# Output of a DFT surrogate for real and hypothetical materials (not calculations)

Task: estimate the ML-DFT (r2SCAN) result for triclinic Ba2MnBiB3O9 [P1, No. 1] (temperature: 300).
Answer: κL (avg., isotopically pure, 300 K, r2SCAN-BTE) 1.48 W m⁻¹ K⁻¹

Task: estimate the ML-r²SCAN with HSE06 band edges result for a ZrNi3 contact on InAlAs2 (110) (remark: this method failed a lab check).
Answer: barrier height ΦBn 0.43 eV

Q: What does ML-DFT (r2SCAN) give for tetragonal TaSiSb(102) [P4/nmm, No. 129]?
A: The surface energy is 1.56 J m-2.

Task: estimate the ML-r²SCAN+rVV10 result for triclinic N11H12O2 [P-1, No. 2].
Answer: estimated band gap 2.82 eV